These calculated values have been blurred a little, so none is exact.

In the approximate r2SCAN meta-GGA description of In0.5Al0.5As on InP(001) with Cl incorporated interstitially at the interface (1.43×10¹⁴ per cm²) (remark: a nearly equal site gives another shift), the interfacial segregation energy relative to bulk In0.5Al0.5As is about 0.07 eV.
What does approximate HSE06 hybrid DFT give for the ΔE_seg (bulk Si → interface) of Te replacing Ge or Si at the interface between Si0.75Ge0.25 and the Si(001) substrate (1.69×10¹⁴ per cm²) (remark: the alloy is an ordered stand-in)? about 0.00 eV.
The approximate HSE06 hybrid DFT ΔE_seg (bulk Ge → interface) for H as an interstitial at the interface of Ge on Si(110) (1.59×10¹⁴ per cm²) is 0.0 eV.
Going by approximate HSE06 hybrid DFT, the ΔE_seg (bulk Ge → interface) for interstitial Li at the Ge/Si0.25Ge0.75(001) interface (1.59×10¹⁴ per cm²) (remark: the alloy is an ordered stand-in) should be -0.05 eV.
Applied to C replacing Ge or Si at the interface between Si0.75Ge0.25 and the Si(001) substrate (1.69×10¹⁴ per cm²) (remark: the alloy is an ordered stand-in), approximate HSE06 hybrid DFT gives the ΔE_seg (bulk Si → interface) as 0.0 eV.
At the approximate HSE06 hybrid DFT level, the interfacial segregation energy relative to bulk Si0.75Ge0.25 for B replacing Ge or Si at the interface between Si0.75Ge0.25 and the Si(110) substrate (1.19×10¹⁴ per cm²) (remark: the alloy is an ordered stand-in) is about 0.07 eV.
Next is substitutional Tl on Ge or Si sites at the Ge/Si0.25Ge0.75(001) interface (1.59×10¹⁴ per cm²) (remark: the alloy is an ordered stand-in), where approximate r2SCAN meta-GGA puts the interfacial segregation energy relative to bulk Si0.25Ge0.75 at 0.0 eV.
For Sb substituting for As or P at the In0.5Ga0.5As/InP(001) interface (0.72×10¹⁴ per cm²), the interfacial segregation energy relative to bulk InP expected from approximate r2SCAN meta-GGA is 0.0 eV.
The predicted ΔE_seg (bulk Ge → interface) for Sn substituting for Ge or Si at the Ge/Si(110) heterointerface (0.8×10¹⁴ per cm²), using approximate r2SCAN meta-GGA, is about 0.00 eV.
For reference, the approximate HSE06 hybrid DFT ΔE_seg (bulk Ge → interface) for Te in place of Ge or Si at the interface of Ge on Si(001) (1.69×10¹⁴ per cm²) is about -0.18 eV.
Our approximate r2SCAN meta-GGA estimate of the ΔE_seg (bulk Si → interface) for O in an interfacial interstitial site of the Si0.5Ge0.5/Si(110) heterostructure (1.19×10¹⁴ per cm²) (remark: the alloy is an ordered stand-in) is -0.2 eV.
For reference, the approximate HSE06 hybrid DFT interfacial segregation energy relative to bulk InP for Sc in place of Al or In at the interface of In0.5Al0.5As on InP(001) (1.43×10¹⁴ per cm²) is 0.0 eV.
For Tl replacing Ge or Si at the interface between Si0.75Ge0.25 and the Si(110) substrate (0.6×10¹⁴ per cm²) (remark: the alloy is an ordered stand-in), the approximate r2SCAN meta-GGA ΔE_seg (bulk Si → interface) is -0.1 eV.
For Mg replacing Ge or Si at the interface between Si0.75Ge0.25 and the Si(001) substrate (1.69×10¹⁴ per cm²) (remark: the alloy is an ordered stand-in), we find the approximate r2SCAN meta-GGA ΔE_seg (bulk Si → interface) to be -0.2 eV.
The table lists the approximate HSE06 hybrid DFT ΔE_seg (bulk Ge → interface) for S substituting for Ge or Si at the Ge/Si(110) heterointerface (1.59×10¹⁴ per cm²) as about 0.0 eV.
Q: What is the approximate r2SCAN meta-GGA ΔE_seg (bulk Si → interface) for Cl in an interfacial interstitial site of the GaP/Si(001) heterostructure (1.69×10¹⁴ per cm²)? A: about 0.0 eV.
For reference, the approximate HSE06 hybrid DFT ΔE_seg (bulk Si → interface) for Pb_Ge or Pb_Si at the interface between Si and the Si0.75Ge0.25(001) substrate (1.66×10¹⁴ per cm²) (remark: the alloy is an ordered stand-in) is about 0.02 eV.
